At the ML-r2SCAN with HSE06 band edges level, Ca vacancy in CaHgSi2P4 (I-4) (in the growth that favours it most) (remark: further charges may be stable) shows a ΔH_f (E_F = E_VBM + E_g/2) of 1.1 eV.

At the ML-HSE06 + SOC level, the In0.625Ga0.375As0.5625Sb0.4375/In0.4375Ga0.5625As0.8125Sb0.1875 heterojunction, strained to GaSb (001) (remark: this method failed a lab check) shows a CBO (second layer relative to the first layer) of -0.1 eV.